Ga₄Sb₃As [I-42m, No. 121], hydrogen interstitial (Hᵢ), at the allowed chemical potentials that minimize its formation energy by ML-r2SCAN+rVV10 with HSE06 band edges (remark: further charges may be stable) → formation energy with Fermi level at valence band top (charge 0) 2.35 eV
LiMnNaBr₄ [P2₁/m, No. 11] by ML-r2SCAN+U+rVV10 → distance to the next conduction band of its spin 0.06 eV
Au₃Ni [P4/mmm, No. 123] by ML-r2SCAN meta-GGA → resistivity times mean free path along best axis 11.6 ×10⁻¹⁶ Ω m²
Zn₂NiSr [Cmcm, No. 63] by ML-r2SCAN meta-GGA → interband ε2 (1.5 eV) 17.9
CuAcSbH [P3m1, No. 156] by ML-r2SCAN meta-GGA → electron mass (in the ab plane) 0.254 m_e
Np₂NaRb₃Te₆ [C2/m, No. 12] by ML-HSE06 hybrid DFT → predicted least direct gap 1.55 eV
C₃₂H₂₄N₂O₈Co₂ [C2/m, No. 12] by ML-r2SCAN+rVV10 → predicted least direct gap slope with log volume 0.29 eV
LiNaRb₂Te₂ [Ibam, No. 72] by ML-r2SCAN+rVV10 shifted to the HSE06 gap → onset of direct absorption at 1 per μm 3.15 eV
amorphous Sn50Ga34W16 oxide by ML-r2SCAN+rVV10 (remark: a learned potential made the glass) → mean bond length 1.981 Å
ZnCd₄HgS₂Se₄ [Cc, No. 9] by ML-r2SCAN+rVV10 → predicted least direct gap 0.85 eV
WLaC [Pmmn, No. 59] by ML-r2SCAN meta-GGA → Debye temperature 278 K
Cd₂Zn₄Ba₆N₆O₃ [C2/m, No. 12], at T = 300 K by ML-r2SCAN meta-GGA → lattice thermal diffusivity 0.96 mm²/s
Ir₂Ag₂Y [P4/mbm, No. 127] by ML-r2SCAN meta-GGA → lowest plasmon 11.2 eV
MgGe₄Ir₃Rh₄ [P4/nmm, No. 129] by ML-r2SCAN meta-GGA → interband ε2 (0.5 eV) 44.3
Ta₃CoRh₄O₁₂ [R3, No. 146] by ML-r2SCAN+U → lead of parallel spins over the best other order -1 meV per magnetic atom
BiBaLiS₃ [P-3, No. 147] by ML-r2SCAN meta-GGA → distance to the next conduction band 0.35 eV
Sn₂Ni₂FeZn₂P [Imm2, No. 44] by ML-r2SCAN meta-GGA → interband ε2 (1.5 eV) 26.4
Ba3Ni2Ge [Fd-3m] by ML-r2SCAN meta-GGA → interband ε2 (2 eV) 14.4
SrAgInHf2 [I-4m2] by ML-r2SCAN meta-GGA → mean interband ε2 from 800 to 2500 nm 28.6
Mn₂YBC [Cmcm, No. 63] by ML-r2SCAN meta-GGA → colour CIELAB (L*) 76.4
CoAl2TiO6 [R3] by ML-r2SCAN+U → elastic constant (C33) 347 GPa
Sr2AcTaN4 [Pmn21] by ML-r2SCAN meta-GGA → cohesive energy 5.62 eV/atom
GdPt2Nb3 [C2/m] by ML-r2SCAN meta-GGA → volume 19.0 Å³/atom
Si [Fd-3m, No. 227], substitutional cadmium (Cd_Si) by ML-r2SCAN, against HSE06's band edges → defect's deepest level, from the nearer band edge 0.411 eV